* ScIn3 on aluminum arsenide (001): ML-r2SCAN with HSE06 band edges (remark: this method failed a lab check) Φ_Bn 0.51 eV
* Mg6WN8Se (No. 6), Se_i diffusion, ion charge: 2, path: the easiest: ML-r2SCAN on a learned potential's paths migration energy ΔE_m 0.62 eV